Machine-learning estimates for real and hypothetical materials (not calculations)

We ran ML-HSE06 on Rb2PuBr6 (P21/c) and found that its predicted band gap is 2.12 eV.
We ran ML-HSE06 on Mo3Ga3Ge2As (C2) and found that its predicted band gap is 0.00 eV.